Estimated by a model fitted to DFT

formula & functional & remark & result \\
\hline
P-3m1 Pr2O2S(01-11) on Pnma BaH2(100) & ML-r²SCAN+rVV10 & - & work of separation per unit area 0.94 J m-2 \\
P$\bar{3}$m1 Er$_2$O$_2$Se (0001) covered by Fm$\bar{3}$m RbCl (100) & ML-r²SCAN+rVV10 & - & work of separation per unit area 0.27 J m-2 \\
P4$_2$/mnm MgF$_2$ (100) covered by Fm$\bar{3}$m Na$_2$S (111) & ML-r²SCAN+rVV10 & - & work of separation per unit area 0.33 J m-2 \\
Fm$\bar{3}$m PbSe (110) covered by Im$\bar{3}$m W (110) & ML-r²SCAN+rVV10 & this method failed a lab check: work of separation & work of separation per unit area 2.07 J m-2 \\
Pm$\bar{3}$m NdHg (110) covered by Pm$\bar{3}$m TiRe (110) & ML-r²SCAN+rVV10 & - & work of separation per unit area 2.96 J m-2 \\
I4$_1$/amd CaCrO$_4$ (100) covered by Fm$\bar{3}$m ZrO$_2$ (111) & ML-r²SCAN+rVV10 & - & work of separation per unit area 0.95 J m-2 \\
Fm$\bar{3}$m K$_2$Te (110) covered by Pm$\bar{3}$m CsCl (110) & ML-r²SCAN+rVV10 & - & work of separation per unit area 0.45 J m-2 \\
P6$_3$/mmc BaAgSb (10$\bar{1}$0) covered by Pm$\bar{3}$m YbPd (110) & ML-r²SCAN+rVV10 & this method failed a lab check: work of separation & work of separation per unit area 1.06 J m-2 \\
Li (110) deposited on BaWO$_4$ (001) & ML-r²SCAN+rVV10 & this method failed a lab check: a work of adhesion's change between two substrates & interface separation energy 0.88 J m-2 \\
P4$_2$/mnm GeO$_2$ (101) covered by Fd$\bar{3}$m LaNi$_2$ (111) & ML-r²SCAN+rVV10 & this method failed a lab check: work of separation & work of separation per unit area 2.74 J m-2 \\
Fm$\bar{3}$m Co$_2$MnAl (111) covered by Cmcm SrSn (010) & ML-r²SCAN+rVV10 & - & work of separation per unit area 1.94 J m-2 \\
P$\bar{3}$m1 Ho$_2$O$_2$Se (0001) covered by P6$_3$/mmc WSe$_2$ (0001) & ML-r²SCAN+rVV10 & - & work of separation per unit area 0.34 J m-2 \\
Fd$\bar{3}$m TiW (110) [bcc (110)] covered by P6/mmm LaGa$_2$ (10$\bar{1}$2) & ML-r²SCAN+rVV10 & - & work of separation per unit area 2.79 J m-2 \\
Pnma SrZnO$_2$ (001) covered by Pm$\bar{3}$m LiTl (110) & ML-r²SCAN+rVV10 & this method failed a lab check: work of separation & work of separation per unit area 1.34 J m-2 \\
Imm2 SrSi$_6$N$_8$ (100) covered by I4/mmm Sr$_4$As$_2$O (001) & ML-r²SCAN+rVV10 & - & work of separation per unit area 2.04 J m-2 \\
Im$\bar{3}$m Fe (110) covered by P6$_3$/mcm Ti$_5$Si$_3$ (10$\bar{1}$1) & ML-r²SCAN+rVV10 & - & work of separation per unit area 4.17 J m-2 \\
R3m InGaZnO$_4$ (11$\bar{2}$0) covered by Cmcm ScGe (010) & ML-r²SCAN+rVV10 & this method failed a lab check: work of separation & work of separation per unit area 2.1 J m-2 \\
Fm$\bar{3}$m Rh (100) covered by Pm$\bar{3}$n Nb$_3$Sn (111) & ML-r²SCAN+rVV10 & - & work of separation per unit area 5 J m-2 \\
Immm CsS (011) covered by P$\bar{6}$m2 TaN (10$\bar{1}$0) & ML-r²SCAN+rVV10 & this method failed a lab check: work of separation & work of separation per unit area 0.45 J m-2 \\
I4$_1$/amd Mo$_2$N (100) covered by I4/mmm Pa (110) & ML-r²SCAN+rVV10 & - & work of separation per unit area 4.14 J m-2 \\
Fd$\bar{3}$m C (111) covered by Fm$\bar{3}$m YB$_{12}$ (111) & ML-r²SCAN+rVV10 & this method failed a lab check: work of separation & work of separation per unit area 6.69 J m-2 \\
Pnma BaI$_2$ (101) covered by I4/m Nb$_5$Se$_4$ (110) & ML-r²SCAN+rVV10 & this method failed a lab check: work of separation & work of separation per unit area 0.59 J m-2 \\
Fm$\bar{3}$m ThSe (100) covered by Pmmn Cu$_3$Sn (001) & ML-r²SCAN+rVV10 & - & work of separation per unit area 1.65 J m-2 \\
P6$_3$/mmc Mg (10$\bar{1}$1) covered by Pm$\bar{3}$m LuMg (110) & ML-r²SCAN+rVV10 & - & work of separation per unit area 1.92 J m-2 \\